Estimates for ideal, clean interfaces

When P4132 Mo3Al2C(100) on F-43m LiZnN(100) is calculated with estimated r2SCAN+rVV10 (remark: this method failed a lab check: work of separation), the work of separation is 2.91 J/m^2.
When ZrTe2(0001) covered by YPt3(110) is calculated with estimated r2SCAN+rVV10, the work of separation is 1.65 J/m^2.
When ZnSe(110) covered by perovskite CaSnO3(100) is calculated with estimated r2SCAN+rVV10, the work of separation is 1.23 J/m^2.
We ran estimated r2SCAN+rVV10 on WSi2(101) covered by Mg(10-10) and found that its work of separation is 2.03 J/m^2.
When MgPSe3(0001) covered by trigonal SiO2(10-10) is calculated with estimated r2SCAN+rVV10, the work of separation is 0.8 J/m^2.
We ran estimated r2SCAN+rVV10 on cubic CdS(100) covered by cubic SrZrO3(100) and found that its work of separation is 1.18 J/m^2.
When NbAs(101) covered by Mo3B2(201) is calculated with estimated r2SCAN+rVV10, the work of separation is 3.59 J/m^2.
We ran estimated r2SCAN+rVV10 on Pnma CaTiO3(010) on Cmc21 Bi2GeO5(100) and found that its work of separation is 1.59 J/m^2.
When BaSrTi2O6(100) [perovskite (110)] covered by GaAs(110) is calculated with estimated r2SCAN+rVV10, the work of separation is 1.2 J/m^2.
We ran estimated r2SCAN+rVV10 on PdCoO2(01-12) covered by VTc(110) and found that its work of separation is 3.57 J/m^2.
When Nb2B3(111) covered by LuPd(110) is calculated with estimated r2SCAN+rVV10, the work of separation is 3.31 J/m^2.
When BaPdS2(110) covered by PtCoO2(01-12) is calculated with estimated r2SCAN+rVV10 (remark: this method failed a lab check: work of separation), the work of separation is 1.39 J/m^2.